| Compound | Symmetry | System | Method | Remark | Result |
|---|---|---|---|---|---|
| scheelite-structured CaMoO4(112)–Ru(0001) interface | - | - | ML-r2SCAN+rVV10 with HSE06 band edges | - | barrier height ΦBn 0.81 eV |
| Ni2SnGe | P-6m2 | - | ML-r²SCAN | - | ħω_p 6.73 eV |
| amorphous Fe56Co19B22Ta3 | - | - | ML-r²SCAN | a learned potential made the glass; the modulus is about 15% above a fully relaxed glass's | modulus of elasticity in tension 183 GPa |
| rutile-structured OsO2(110)–Mo(110) interface | - | - | ML-r2SCAN+rVV10 | this method failed a lab check | work of interfacial separation per unit area 3.94 J/m² |
| Y4Si3S12(012) surface | P21/c | from the bulk band edges | ML-r²SCAN | - | ionisation energy 6.53 eV |
| RbTlSe2 | I4/mcm | (112) surface, from the bulk band edges | ML-HSE06 | - | ionisation energy 5.43 eV |
| Na7Nb2Ag7N14O47 | I-42m | - | ML-HSE06 | - | estimated E_gap 3.56 eV |
| junction between CdS and Cd0.8125Mg0.1875S0.8125Te0.1875, strained to InP (001) | - | - | ML-HSE06 with spin–orbit coupling | this method failed a lab check | Ec(Cd0.8125Mg0.1875S0.8125Te0.1875) - Ec(CdS) 0.22 eV |